One useful number: Cs3KPdBr8 has an ML-estimated second-order elastic constant C12 of 13 GPa.
fwiw the ML-estimated second-order elastic constant C12 of AlRh3 is 190 GPa
Product: Y5Co3Si2Sb4O22
ML-estimated elastic constant C12: 54 GPa
Short answer: ML-estimated elastic constant C12 of Re0.9Fe0.1 is 218 GPa.
In Rb3Ag2I3Br2 the ML-estimated elastic constant C12 is 17.6 gigapascals at room temperature.